Estimates, from a fitted model

Columns: ML-estimated band gap energy [electronvolts]; ML-estimated isotropic shear modulus [GPa]
BiNa3S4, 1.98, 11.8
Ca2Mn(OH)6, 3.93, 29.5
Cl6MoRb3, 2.94, 7.2
Ta2Pt3S7.68Se0.32, 1.04, 24.0
Cu0.892Ga5.403Mn0.1Se7.605, 1.92, 23.9
P0.95Pt0.05, 0.74, 34.6
Al0.7In0.3N, 3.69, 101
O6RbS2Sc, 5.47, 19.1
B3C, 1.69, 184
Cs6Ba3ZrTe8, 2.31, 8.2
Nb0.7Ta0.3O0.89N, 2.03, 128
La3WCl3S1.2Se4.8, 1.77, 23.3
Ag3In0.62Sb0.38S3, 1.70, 10.5
Nd3W0.99Te0.01O6Cl3, 3.58, 49.9
Ba1.84Sr0.16YGaTe5, 1.09, 16.6
CoN3, 2.16, 69